Machine-learning estimates, not calculations

Within ML-r²SCAN+rVV10, barium indate (100) (Ima2)/copper tantalum telluride (100) (P-43m) is found to have a W_sep of 1.1 J/m2.
Within ML-r²SCAN+rVV10, molybdenum dioxide (100) (P21/c)/tantalum monoboride (111) (Cmcm) is found to have a W_sep of 2.63 J/m2.
Within ML-r²SCAN+rVV10, molybdenum phosphide (0001) (P-6m2)/tungsten(110) (Im-3m) is found to have a W_sep of 5.94 J/m2.
Within ML-r²SCAN+rVV10, platinum(100) (Fm-3m)/nickel fluoride (110) (P42/mnm) (remark: this method failed a lab check: work of separation) is found to have a W_sep of 0.84 J/m2.
Within ML-r²SCAN+rVV10, zirconium carbide (100) (Fm-3m)/Nb3B4(001) (Immm) is found to have a W_sep of 3.3 J/m2.
Within ML-r²SCAN+rVV10, yttrium disilicide (001) (I41/amd)/hafnium diboride (0001) (P6/mmm) is found to have a W_sep of 4.33 J/m2.
LuPd(110) (Pm-3m)/trinickel silicide (110) (Pm-3m) was studied in ML-r²SCAN+rVV10, where its W_sep equals 4.38 J/m2.
ScRh3(100) (Pm-3m)/aluminum diboride (10-12) (P6/mmm) was studied in ML-r²SCAN+rVV10, where its W_sep equals 5.08 J/m2.
Within ML-r²SCAN+rVV10, cerium(001) bonded to sodium oxide (110) (remark: this method failed a lab check: a work of adhesion's change between two substrates) is found to have a W_sep of 1.55 J/m2.
Cmcm YGe3(001) on P4/mmm NbIr(100) was studied in ML-r²SCAN+rVV10, where its W_sep equals 3.67 J/m2.
Nb3S4(11-20) (P63/m)/niobium diboride (11-20) (P6/mmm) was studied in ML-r²SCAN+rVV10, where its W_sep equals 1.85 J/m2.
Cmc21 MoP2(010) on P4/mcc TaTe4(100) was studied in ML-r²SCAN+rVV10, where its W_sep equals 0.49 J/m2.
Within ML-r²SCAN+rVV10, Pm-3m LaPd3(111) on Pnma BaI2(001) (remark: this method failed a lab check: work of separation) is found to have a W_sep of 0.81 J/m2.
SrTl(111) (Pm-3m)/Ti3O(0001) (P-31c) was studied in ML-r²SCAN+rVV10, where its W_sep equals 2.42 J/m2.
P63/mmc Be(0001) on C2/m Lu2Si2O7(110) was studied in ML-r²SCAN+rVV10 (remark: this method failed a lab check: work of separation), where its W_sep equals 0.85 J/m2.
Within ML-r²SCAN+rVV10, trivanadium silicide (100) (Pm-3n)/niobium(100) (Im-3m) is found to have a W_sep of 4.66 J/m2.
Within ML-r²SCAN+rVV10, CaTi2O4(021) (Cmcm)/magnesium fluoride (101) (P42/mnm) (remark: this method failed a lab check: work of separation) is found to have a W_sep of 1.07 J/m2.
Within ML-r²SCAN+rVV10, gold(001) bonded to molybdenum dioxide (100) (remark: this method has passed no lab check, and failed one on pairs that react) is found to have a W_sep of 1.15 J/m2.
Within ML-r²SCAN+rVV10, tungsten diphosphide (010) (Cmc21)/zinc metavanadate (001) (C2/m) (remark: this method failed a lab check: work of separation) is found to have a W_sep of 0.74 J/m2.
ZrMo2(111) (Fd-3m)/lead telluride (100) (Fm-3m) was studied in ML-r²SCAN+rVV10 (remark: this method failed a lab check: work of separation), where its W_sep equals 2.6 J/m2.
Pnma SrIn2O4(100) on P63/mmc InGaO3(0001) was studied in ML-r²SCAN+rVV10, where its W_sep equals 2.28 J/m2.
Within ML-r²SCAN+rVV10, lead(110) (Fm-3m)/lutetium niobate (010) (C2/c) (remark: this method failed a lab check: work of separation) is found to have a W_sep of 0.36 J/m2.
Within ML-r²SCAN+rVV10, niobium ditelluride (10-1) (C2/m)/Nb5Te4(110) (I4/m) is found to have a W_sep of 0.51 J/m2.
titanium(III) oxide (01-12) (R-3c)/zirconium dodecaboride (100) (Fm-3m) was studied in ML-r²SCAN+rVV10, where its W_sep equals 2.81 J/m2.
HoRh(111) (Pm-3m)/SrTl(111) (Pm-3m) was studied in ML-r²SCAN+rVV10, where its W_sep equals 2.27 J/m2.
Within ML-r²SCAN+rVV10, Ni3Sn4(100) (C2/m)/barium stannate (100) (Pm-3m) (remark: this method failed a lab check: work of separation) is found to have a W_sep of 1.73 J/m2.
NbRh3(111) (Pm-3m)/CuBSe2(103) (I-42d) was studied in ML-r²SCAN+rVV10 (remark: this method failed a lab check: work of separation), where its W_sep equals 1.88 J/m2.
Within ML-r²SCAN+rVV10, beryllium(0001) (P63/mmc)/indium(110) (I4/mmm) is found to have a W_sep of 1.43 J/m2.
C2/m Nb2Se(001) on I41/a CaWO4(101) was studied in ML-r²SCAN+rVV10 (remark: this method failed a lab check: work of separation), where its W_sep equals 0.64 J/m2.
Within ML-r²SCAN+rVV10, zirconia(100) (Pca21)/NiSi3P4(102) (I-42m) is found to have a W_sep of 0.94 J/m2.
Within ML-r²SCAN+rVV10, barium tungstate (101) (I41/a)/thallium monoselenide (100) (I4/mcm) is found to have a W_sep of 0.27 J/m2.
strontium yttrium oxide (100) (Pnma)/indium phosphide (110) (F-43m) was studied in ML-r²SCAN+rVV10, where its W_sep equals 0.54 J/m2.